H4C6ClOF2 (space group P1) | ML-r2SCAN+rVV10 | estimated VBM–CBM gap: 3.29 eV
Bi2O2BrCl (space group P4mm) | ML-r2SCAN+rVV10 | estimated VBM–CBM gap: 2.67 eV
V2HgAg3 (space group I-4m2) | ML-DFT-r2SCAN | estimated VBM–CBM gap: 0.00 eV
WIr2Pd (space group P2_1/m) | ML-DFT-r2SCAN | estimated VBM–CBM gap: 0.00 eV
Na2Zr2Ru7Ga2Al6 (space group Cmcm) | ML-r2SCAN+rVV10 | estimated VBM–CBM gap: 0.00 eV
Zn3GaAl3 (space group P6_3/m) | ML-DFT-r2SCAN | estimated VBM–CBM gap: 0.00 eV
CrPt15Co16 (space group Cm) | ML-DFT-r2SCAN | estimated VBM–CBM gap: 0.00 eV
TbNiGe (space group I4_1md) | ML-DFT-r2SCAN (remark: 4f levels left out) | estimated VBM–CBM gap: 0.00 eV
Sc36Ti3In15Fe2 (space group P4/mmm) | ML-DFT-r2SCAN | estimated VBM–CBM gap: 0.00 eV
Sn7Al5 (space group P4/mmm) | ML-DFT-r2SCAN | estimated VBM–CBM gap: 0.00 eV
La9Ti2Cu3S9 (space group P4mm) | ML-DFT-r2SCAN | estimated VBM–CBM gap: 0.00 eV
Nb3TcO6F6 (space group Pmm2) | ML-DFT-r2SCAN | estimated VBM–CBM gap: 0.38 eV
NaTi5O4 (space group P63mc) | ML-r2SCAN+rVV10 | estimated VBM–CBM gap: 0.00 eV
K5BaTaAs4 (space group Cc) | ML-r2SCAN+rVV10 | estimated VBM–CBM gap: 1.42 eV
La8Ga4Ni6IrRu (space group P4/mmm) | ML-DFT-r2SCAN | estimated VBM–CBM gap: 0.00 eV
CsRbBa3I8 (space group P-1) | ML-r2SCAN+rVV10 | estimated VBM–CBM gap: 4.24 eV
Y2Co2H9Pd7 (space group P6/mmm) | ML-DFT-r2SCAN | estimated VBM–CBM gap: 0.00 eV
Ti8V5CrB2N8 (space group P3m1) | ML-DFT-PBEsol | estimated VBM–CBM gap: 0.00 eV
Lu3AlO6 (space group Ia-3) | ML-DFT-r2SCAN | estimated VBM–CBM gap: 3.21 eV
Rb3GeSn2As6 (space group C2/m) | ML-r2SCAN+rVV10 | estimated VBM–CBM gap: 0.12 eV
Y4ScS7 (space group Immm) | ML-r2SCAN+rVV10 | estimated VBM–CBM gap: 0.00 eV
Cu2Ta3W(PO4)6 (space group R3) | ML-r2SCAN+U | estimated VBM–CBM gap: 0.92 eV
B4P4Se9O3 (space group Pbam) | ML-r2SCAN+rVV10 | estimated VBM–CBM gap: 1.61 eV
EuFeNiH4 (space group P2_13) | ML-DFT-r2SCAN | estimated VBM–CBM gap: 0.09 eV